Estimates, from a fitted model

Similarly, the ML-estimated rigidity of Mn₁.₉₈Fe₀.₀₂O₇ is 6.9 GPa.
Similarly, the ML-estimated rigidity of RbGdF₄ is 25.8 GPa.
Similarly, the ML-estimated rigidity of Fe₂.₉₂₅Ca₀.₀₈₁Mg₀.₀₆₉Al₁.₉Si₁.₅Ge₁.₅O₁₂ is 81 GPa.